Surrogate-model predictions

ML-predicted r2SCAN+rVV10 predicts that Fd-3m Mg2GeO4(111) on C2/m MnPS3(001) has a work of separation (WoS) of 0.5 J/m².

ML-predicted r2SCAN+rVV10 gives TiAl (101)/WO3 (010) (remark: this method failed a lab check: a work of adhesion's change between two substrates) an interfacial cleavage energy of 2.7 J/m².